Estimates from a network trained on simulations for possibly hypothetical materials (not simulated directly).

[ML-r2SCAN with HSE06's shift] amorphous Ti10Sb41Se49 (at.%) (remark: a learned potential made the glass; this method failed a lab check): predicted Tauc bandgap Eg = 1.03 eV
[ML-r2SCAN with HSE06's shift] amorphous Si45Al31B24 oxide (remark: a learned potential made the glass; this method failed a lab check): predicted Tauc bandgap Eg = 6.90 eV
[ML-r2SCAN with HSE06's shift] amorphous Mo79Pb13Ti8 oxide (remark: a learned potential made the glass; this method failed a lab check): predicted Tauc bandgap Eg = 3.92 eV
[ML-r2SCAN with HSE06's shift] amorphous Al0.49Ge0.32Ta0.19O1.345N0.336 (remark: a learned potential made the glass; this method failed a lab check): predicted Tauc bandgap Eg = 4.19 eV
[ML-r2SCAN with HSE06's shift] amorphous Mg47Ga23S30 (at.%) (remark: a learned potential made the glass; this method failed a lab check): predicted Tauc bandgap Eg = 2.13 eV
[ML-r2SCAN with HSE06's shift] amorphous Ca0.52Si0.48O1.249N0.154 (remark: a learned potential made the glass; this method failed a lab check): predicted Tauc bandgap Eg = 5.50 eV
[ML-r2SCAN with HSE06's shift] amorphous As33Se37S30 (at.%) (remark: a learned potential made the glass; this method failed a lab check): predicted Tauc bandgap Eg = 1.77 eV
[ML-r2SCAN with HSE06's shift] amorphous (TiO2)0.802(Ta2O5)0.12(Al2O3)0.078 (remark: a learned potential made the glass; this method failed a lab check): predicted Tauc bandgap Eg = 4.14 eV
[ML-r2SCAN with HSE06's shift] amorphous Al22Sb27Te5Se46 (at.%) (remark: a learned potential made the glass; this method failed a lab check): predicted Tauc bandgap Eg = 1.30 eV
[ML-r2SCAN with HSE06's shift] amorphous Si97Ho3 oxide (remark: a learned potential made the glass; this method failed a lab check): predicted Tauc bandgap Eg = 7.53 eV
[ML-r2SCAN with HSE06's shift] amorphous Zr63La27Ti10 oxide (remark: a learned potential made the glass; this method failed a lab check): predicted Tauc bandgap Eg = 4.71 eV
[ML-r2SCAN with HSE06's shift] amorphous Cr74Zn26 oxide (remark: a learned potential made the glass; this method failed a lab check): predicted Tauc bandgap Eg = 3.74 eV